Neural-network predictions for known or invented materials (not calculations)

At the ML-r2SCAN+rVV10 level, Rb3V7Sn12Te12S24 [No. 156] shows a bulk modulus B0 of 25.6 GPa.